ML estimates:

Task: estimate the ML-r²SCAN result for Y2Pt3GaIn4 [P-4m2].
Answer: imaginary part of the interband dielectric function at 0.75 eV 40

Task: estimate the ML-r²SCAN result for Ca2Pd2In [Immm].
Answer: imaginary part of the interband dielectric function at 0.75 eV 37

Task: estimate the ML-r²SCAN result for Ni2RhZnN [P4/mmm].
Answer: imaginary part of the interband dielectric function at 0.75 eV 30

Q: What does ML-r²SCAN give for LaIn4Pd8Pt2 [P-62m]?
A: The imaginary part of the interband dielectric function at 0.75 eV is 50.

Q: What does ML-r²SCAN give for InRuPdPt [P4/mmm]?
A: The imaginary part of the interband dielectric function at 0.75 eV is 65.

Task: estimate the ML-r²SCAN result for Ag2AuGa [P4/mmm].
Answer: imaginary part of the interband dielectric function at 0.75 eV 35

Q: What does ML-r²SCAN give for La3Mg2C [Cmmm]?
A: The imaginary part of the interband dielectric function at 0.75 eV is 38.

Q: What does ML-r2SCAN+rVV10 give for La4AlSe2Te [Imma]?
A: The imaginary part of the interband dielectric function at 0.75 eV is 24.

Task: estimate the ML-r²SCAN result for BePdIr2 [I-4m2].
Answer: imaginary part of the interband dielectric function at 0.75 eV 84

Task: estimate the ML-r²SCAN result for NbNi2TeSe2 [P21/m].
Answer: imaginary part of the interband dielectric function at 0.75 eV 13

Task: estimate the ML-r²SCAN result for Th3Ta9V3Zn3Sb2 [F-43m].
Answer: imaginary part of the interband dielectric function at 0.75 eV 55

Q: What does ML-r²SCAN give for IrGe4 [P-4m2]?
A: The imaginary part of the interband dielectric function at 0.75 eV is 28.

Task: estimate the ML-r²SCAN result for Er2AlCu8Ni5Ge7 [P63/mmc].
Answer: imaginary part of the interband dielectric function at 0.75 eV 49

Task: estimate the ML-r²SCAN result for Ti4Bi3 [P6/mmm].
Answer: imaginary part of the interband dielectric function at 0.75 eV 42

Q: What does ML-r²SCAN give for BaNi2Sb2 [P21/m]?
A: The imaginary part of the interband dielectric function at 0.75 eV is 35.

Task: estimate the ML-r²SCAN result for Hf2NbRu3 [P4/mmm].
Answer: imaginary part of the interband dielectric function at 0.75 eV 42

Task: estimate the ML-r²SCAN result for Ni2GeP [Pbcm].
Answer: imaginary part of the interband dielectric function at 0.75 eV 42

Task: estimate the ML-r²SCAN result for Ti3Y2 [Cmcm].
Answer: imaginary part of the interband dielectric function at 0.75 eV 41

Q: What does ML-r²SCAN give for Zr4Ag3Sb8 [P-4m2]?
A: The imaginary part of the interband dielectric function at 0.75 eV is 29.

Q: What does ML-r²SCAN give for CaScPt2Ni [I-4m2]?
A: The imaginary part of the interband dielectric function at 0.75 eV is 32.

Task: estimate the ML-r²SCAN result for Ca2Rh2AsGe [Pmc21].
Answer: imaginary part of the interband dielectric function at 0.75 eV 26

Task: estimate the ML-r²SCAN result for Mg4HfPd15 [P4/mmm].
Answer: imaginary part of the interband dielectric function at 0.75 eV 43

Task: estimate the ML-r²SCAN result for HfZrVRu [F-43m].
Answer: imaginary part of the interband dielectric function at 0.75 eV 32

Q: What does ML-r²SCAN give for MgIr8Al7 [R-3m]?
A: The imaginary part of the interband dielectric function at 0.75 eV is 16.

Q: What does ML-r²SCAN give for Be3Zn3CrPt3Au4 [R-3m]?
A: The imaginary part of the interband dielectric function at 0.75 eV is 55.

Task: estimate the ML-r²SCAN result for Sr3Co2Sb3 [C2/m].
Answer: imaginary part of the interband dielectric function at 0.75 eV 16

Q: What does ML-r²SCAN give for Tb2Mn3Co2Ge3 [Cmmm]?
A: The imaginary part of the interband dielectric function at 0.75 eV is 34.

Task: estimate the ML-r²SCAN result for ZrTaRhIr [Pmmm].
Answer: imaginary part of the interband dielectric function at 0.75 eV 31

Task: estimate the ML-r²SCAN result for Ho6Co2Al [Immm].
Answer: imaginary part of the interband dielectric function at 0.75 eV 44

Task: estimate the ML-r²SCAN result for V3ZnC2 [P63/mmc].
Answer: imaginary part of the interband dielectric function at 0.75 eV 47

Task: estimate the ML-r2SCAN+rVV10 result for Ti3Ni4Ag3S10 [P-43m].
Answer: imaginary part of the interband dielectric function at 0.75 eV 6

Task: estimate the ML-r2SCAN+rVV10 result for Al5Si4Bi6Mo5 [I-4m2].
Answer: imaginary part of the interband dielectric function at 0.75 eV 13